Neural-network predictions (not first-principles results).

Calculations on Ti2TaCo (P4/mmm, No. 123) with ML-r²SCAN yield a colour CIELAB (L*) of 78.3.

Calculations on BaIr2Al3 (Cmcm, No. 63) with ML-r²SCAN yield a colour CIELAB (L*) of 74.7.